Estimated by a model fitted to DFT

{"compound": "Fm-3m CrN(100) on C2/c Li3TaO4(001)", "method": "surrogate r2SCAN+rVV10", "work of separation [J/m²]": 3}
{"compound": "P4/mmm CoPt(100) on P63/mmc Tb(0001)", "method": "surrogate r2SCAN+rVV10", "work of separation [J/m²]": 5.1}
{"compound": "ZrNi3(10-11) [P63/mmc] covered by Ti2AlC(0001) [P63/mmc]", "method": "surrogate r2SCAN+rVV10", "work of separation [J/m²]": 5.1}
{"compound": "Pb(100) [Fm-3m] covered by C(0001) [P63/mmc]", "method": "surrogate r2SCAN+rVV10", "work of separation [J/m²]": 0.4}
{"compound": "Sr(0001) [P63/mmc] covered by NdGa2(10-11) [P6/mmm]", "method": "surrogate r2SCAN+rVV10", "work of separation [J/m²]": 1.5}
{"compound": "P6/mmm ScB2(10-11) on Fm-3m PmPo(100)", "method": "surrogate r2SCAN+rVV10", "work of separation [J/m²]": 1.7}
{"compound": "Ru(0001)/TiO2(001) (brookite type) stack", "method": "surrogate r2SCAN+rVV10", "remark": "this method failed a lab check: a work of adhesion's change between two substrates", "work of separation [J/m²]": 1.5}
{"compound": "FeAl3Si2(001) [Pbcn] covered by ScPt3(100) [Pm-3m]", "method": "surrogate r2SCAN+rVV10", "work of separation [J/m²]": 4.9}
{"compound": "RuO2(100) [P42/mnm] covered by Mo2C(101) [Pbcn]", "method": "surrogate r2SCAN+rVV10", "work of separation [J/m²]": 3.9}
{"compound": "ScS(100) [Fm-3m] covered by NbB2(10-11) [P6/mmm]", "method": "surrogate r2SCAN+rVV10", "work of separation [J/m²]": 1.6}
{"compound": "Ccce AuSn4(010) on Pm-3n V3Ge(100)", "method": "surrogate r2SCAN+rVV10", "work of separation [J/m²]": 2.5}
{"compound": "SrCaSn(100) [Pnma] covered by Ga2O3(10-11) [R-3c]", "method": "surrogate r2SCAN+rVV10", "work of separation [J/m²]": 2.3}
{"compound": "Fd-3m Ge(100) on F-43m CdS(100)", "method": "surrogate r2SCAN+rVV10", "work of separation [J/m²]": 1.5}
{"compound": "CdGeAs2(101) [I-42d] covered by InP(110) [F-43m]", "method": "surrogate r2SCAN+rVV10", "work of separation [J/m²]": 0.8}
{"compound": "MnIr(101) [P4/mmm] covered by Co2B(110) [I4/mcm]", "method": "surrogate r2SCAN+rVV10", "work of separation [J/m²]": 4.3}
{"compound": "La(111)/Si-terminated caesium chloride-type RuSi(111) stack", "method": "surrogate r2SCAN+rVV10", "remark": "this method has passed no lab check, and failed one on pairs that react", "work of separation [J/m²]": 3.4}